At the ML-DFT (r2SCAN) level, Sn in the Au matrix (T = 650 K) shows a free energy of segregation to grain boundaries of -0.33 eV. At the ML-DFT (r2SCAN) level, RbCdGeAs2 (P-1) shows a shear modulus of 14.8 GPa. According to ML-DFT (r2SCAN), the (0001) surface of Ni2Zr3C2O4 (P-3m1) has a work function of 5.25 eV. According to ML-r2SCAN+U, HoNbO3 (Pma2) has a mean electron mass of 2.19 electron masses. At the ML-DFT (r2SCAN) level, a neutral vacant Cu site (Va_Cu) in Ca6CuZn (I4/mmm) (Cu-rich) shows a defect formation energy of 0.35 eV. At the ML-DFT (r2SCAN) level, SrCa2Mn2 (Pnma) shows a plasma frequency of 1.58 eV. At the ML model of a learned potential level, amorphous Si48Ta42Al10 oxynitride with 33% N shows a density of 4.98 g/cm³. According to ML-DFT (r2SCAN), TaIr on CdTe(110) has an interface energy of 1.34 J/m². According to ML-DFT (r2SCAN), the (301) surface of Ag3P (Pnma) has a work function of 4.65 eV. At the ML-r2SCAN+U level, the (110) surface of Zn2Mn3O8 (C2/m) (from the bulk band edges) shows an ionization potential of 7.24 eV. At the ML-hybrid DFT (HSE06) level, amorphous Mg58Al33Ta9 oxide (remark: a learned potential made the glass) shows a predicted gap with tail states of 4.88 eV. According to ML-r2SCAN+rVV10, ScSiTe3 (P-1) has a predicted band gap of 0.95 eV. At the ML-hybrid DFT (HSE06) level, Mn4Co3RhO14 (Pmm2) shows a predicted band gap of 1.25 eV. According to ML-r2SCAN with HSE06 band edges, O on P's site in FeP4 (P21/c) (remark: further charges may be stable) has a transition level above valence band (+1/0) of 1.19 eV. According to ML-r2SCAN+U, cadmium metasilicate (R-3) has a predicted band gap of 3.34 eV. At the ML-DFT (r2SCAN) level, amorphous GeO2-TiO2 (molar ratio 94:6) (remark: a learned potential made the glass) shows a predicted gap with tail states of 3.80 eV.